# Approximate values from a learned model

At the ML-r2SCAN meta-GGA level, the (331) surface of Zr2W3Sn (P4332) shows a surface energy of 2.3 J/m².
According to ML-r2SCAN meta-GGA, the (111) surface of Zr6Ir7Al16 (Fm-3m) has a surface energy of 1.9 J/m².
At the ML-r2SCAN meta-GGA level, the (1 1 0) surface of triclinic Fe4Mo6Rh5Ta30 (P1, triclinic) shows a surface energy of 3.0 J/m².
At the ML-r2SCAN meta-GGA level, the (010) surface of Co13Ir2 (P-1) shows a surface energy of 2.4 J/m².
According to ML-r²SCAN+rVV10, the (0 1 -1) surface of triclinic Br2NbS2 (P-1, triclinic) has a surface energy of 0.2 J/m².
At the ML-r2SCAN meta-GGA level, the (1 0 0) surface of tetragonal Ba4Bi2Te (I-42d, tetragonal) shows a surface energy of 0.5 J/m².
According to ML-r2SCAN meta-GGA, the (0 1 0) surface of monoclinic Mo5N9Sc (Cm, monoclinic) has a surface energy of 2.1 J/m².
At the ML-r²SCAN+rVV10 level, the (1 0 0) surface of cubic O7Ru2Sb2 (Fd-3m, cubic) shows a surface energy of 1.1 J/m².